Estimates, from a fitted model

Columns: ML-estimated band gap energy [eV]; ML-estimated formation energy [eV/atom]; ML-estimated compression modulus [GPa]; ML-estimated thermal conductivity [W m⁻¹ K⁻¹]; ML-estimated electronic permittivity
CsTbSnSe4: 1.93, -1.3, 20.4, 0.70, 5.4
Sn0.11Ca0.89Se: 2.85, -2.0, 52, 2.0, 5.8
SbMo2Se4: 0.82, -0.58, 48.7, 4.0, 14.0
Cu1.91Bi0.09O: 2.24, -0.59, 105, 3.0, 7.1
Ta0.5Hf0.5N0.38O1.62: 2.58, -3.0, 222, 3.1, 5.5
Ca2MgO2Br2: 5.90, -2.9, 52, 2.6, 3.31
Al2HgO4: 3.63, -2.6, 178, 4.6, 3.62
Na0.7CoO1.8N0.2: 2.05, -1.4, 77, 2.5, 3.50
K3Si7Ga3Te20: 1.35, -0.44, 20.2, 0.71, 7.8
Ba2GeSe2.59S1.41: 2.52, -1.6, 32.4, 1.0, 5.3
BaCe0.9Y0.1O2.925: 3.91, -3.5, 107, 2.7, 4.32
KSmSc4S8: 1.90, -2.2, 62, 2.1, 6.1
Mn2AsH12C4Cl5 (P2_1/c): 3.55, -0.49, 14.0, 1.3, 2.97
Na6MgSe4: 2.84, -1.3, 28.2, 1.9, 3.71
Nd3SiSe6Cl (Pnma): 2.16, -1.8, 53, 0.72, 6.7
P0.96V0.04OsS: 1.28, -0.58, 189, 17, 14.6